Machine-learning estimates, not calculations

Q: What does ML-estimated r2SCAN+rVV10 give for C2/m Zn2V2O7(021) on Fm-3m BaF2(110)?
A: The work of separation is 0.48 J/m².

Task: estimate the ML-estimated r2SCAN+rVV10 result for the KErS$_{2}$(0001)/CaSO$_{4}$(100) interface.
Answer: work of separation 0.28 J/m²

Task: estimate the ML-estimated r2SCAN+rVV10 result for P-62m CaAgP(10-10) on P63mc CdS(10-10).
Answer: work of separation 1.51 J/m²

Q: What does ML-estimated r2SCAN+rVV10 give for Im-3m Mo(100) on P-421m AgYTe2(100) (remark: this method failed a lab check: work of separation)?
A: The work of separation is 2.18 J/m².

Task: estimate the ML-estimated r2SCAN+rVV10 result for Pm-3m LuMg(100) on P4/mmm PdHg(110).
Answer: work of separation 2.94 J/m²

Task: estimate the ML-estimated r2SCAN+rVV10 result for P6/mmm TaB2(0001) on Cmc21 Si2N2O(110) (remark: this method failed a lab check: work of separation).
Answer: work of separation 2.65 J/m²

Q: What does ML-estimated r2SCAN+rVV10 give for the ZrC(100)/KMgH$_{3}$(110) interface (remark: this method failed a lab check: work of separation)?
A: The work of separation is 1.25 J/m².

Task: estimate the ML-estimated r2SCAN+rVV10 result for the NbAs(001)/WSi$_{2}$(001) interface.
Answer: work of separation 4.49 J/m²

Q: What does ML-estimated r2SCAN+rVV10 give for the Ni$_{3}$S$_{2}$(10$\bar{1}$1)/Ba$_{2}$CaWO$_{6}$(001) interface (remark: this method failed a lab check: work of separation)?
A: The work of separation is 1.42 J/m².

Q: What does ML-estimated r2SCAN+rVV10 give for the TaTe$_{4}$(110)/OsSi(110) interface (remark: this method failed a lab check: work of separation)?
A: The work of separation is 1.62 J/m².

Task: estimate the ML-estimated r2SCAN+rVV10 result for Fm-3m Pd(110) on P63/mcm Ti5Si3(10-11).
Answer: work of separation 4.98 J/m²

Task: estimate the ML-estimated r2SCAN+rVV10 result for Ta(110) on RuO$_{2}$(100) (remark: this method has passed no lab check, and failed one on pairs that react).
Answer: work of separation 5.25 J/m²

Q: What does ML-estimated r2SCAN+rVV10 give for the Nb$_{3}$Au(110)/TiSi(110) interface?
A: The work of separation is 4.8 J/m².

Q: What does ML-estimated r2SCAN+rVV10 give for Ni(001) on WO3(−101) (monoclinic tungsten trioxide structure) (remark: this method failed a lab check: a work of adhesion's change between two substrates)?
A: The work of separation is 1.2 J/m².

Task: estimate the ML-estimated r2SCAN+rVV10 result for the CsBr(110)/Ba$_{2}$SnO$_{4}$(001) interface.
Answer: work of separation 0.44 J/m²

Q: What does ML-estimated r2SCAN+rVV10 give for P63/mmc Ru(0001) on I4/mmm TiH2(101)?
A: The work of separation is 3.8 J/m².